GeO2-TeO2 glass (molar ratio 73:27) was studied in ML-r2SCAN+rVV10 (remark: a learned potential made the glass), where its Young's modulus equals 49 GPa.

Within ML-r2SCAN+rVV10, SnO2-MgO-Y2O3 glass (molar ratio 85.3:13.2:1.5) (remark: a learned potential made the glass) is found to have a Young's modulus of 129 GPa.

Within ML-r2SCAN+rVV10, TiO2-Al2O3-WO3 glass (molar ratio 58.6:14.9:26.4) (remark: a learned potential made the glass) is found to have a Young's modulus of 91 GPa.

H41B28Nb21C10 glass (mass density 2.054 g cm⁻³) was studied in ML-r2SCAN+rVV10 (remark: a learned potential made the glass), where its Young's modulus equals 172 GPa.